Surrogate-model predictions for materials that may not exist (not calculations).

Calculations on N on O's site in SrSiO3 [P4/nbm] (in the growth that favours it most) with ML-r2SCAN with HSE06 band edges (remark: further charges may be stable) yield a formation energy in the -1 charge state with the Fermi level at the valence band maximum of 4.55 eV. Calculations on the Ca_Cs defect in CsBF4 [Pnma] (in the growth that favours it most) with ML-r2SCAN with HSE06 band edges (remark: further charges may be stable) yield a formation energy in the -1 charge state with the Fermi level at the valence band maximum of 11.46 eV. With ML-r2SCAN with HSE06 band edges, we obtain for the Bi_Pb defect in Ba3PbRuO6 [R-3c] (in the growth that favours it most) (remark: further charges may be stable) a formation energy in the -1 charge state with the Fermi level at the valence band maximum of 2.62 eV. With ML-r2SCAN with HSE06 band edges, we obtain for the V_C defect in La2C2O7 [Fd-3m] (in the growth that favours it most) (remark: further charges may be stable) a formation energy in the -1 charge state with the Fermi level at the valence band maximum of 6.35 eV. With ML-r2SCAN with HSE06 band edges, we obtain for the Ta_i defect in LaTaO4 [P2/c] (in the growth that favours it most) (remark: further charges may be stable) a formation energy in the -1 charge state with the Fermi level at the valence band maximum of 9.37 eV. With ML-r2SCAN with HSE06 band edges, we obtain for the Ni_V defect in NaLi2V3Cl6O6 [P-4m2] (in the growth that favours it most) (remark: further charges may be stable) a formation energy in the -1 charge state with the Fermi level at the valence band maximum of 5.09 eV. Calculations on O on As's site in Be2Ge2As3P [C2] (in the growth that favours it most) with ML-r2SCAN with HSE06 band edges (remark: further charges may be stable) yield a formation energy in the -1 charge state with the Fermi level at the valence band maximum of 4.45 eV. Calculations on the C_Sb defect in Ga2AlSb3 [I-4m2] (in the growth that favours it most) with ML-r2SCAN+rVV10 with HSE06 band edges (remark: further charges may be stable) yield a formation energy in the -1 charge state with the Fermi level at the valence band maximum of 2.54 eV. With ML-r2SCAN with HSE06 band edges, we obtain for S vacancy in BeS [F-43m] (in the growth that favours it most) (remark: further charges may be stable) a formation energy in the -1 charge state with the Fermi level at the valence band maximum of 7.16 eV. Calculations on the V_C defect in BeB2C2 [Pbcn] (in the growth that favours it most) with ML-r2SCAN with HSE06 band edges (remark: further charges may be stable) yield a formation energy in the -1 charge state with the Fermi level at the valence band maximum of 5.16 eV. Calculations on Fe incorporated on the Ce sublattice in ceria (CeO2) [No. 225] (in the growth that favours it most) with ML-r2SCAN with HSE06 band edges (remark: further charges may be stable) yield a formation energy in the -1 charge state with the Fermi level at the valence band maximum of 4.73 eV. With ML-r2SCAN+rVV10 with HSE06 band edges, we obtain for the V_Mn defect in Mg3MnTe4 [P-4m2] (in the growth that favours it most) (remark: further charges may be stable) a formation energy in the -1 charge state with the Fermi level at the valence band maximum of 2.82 eV.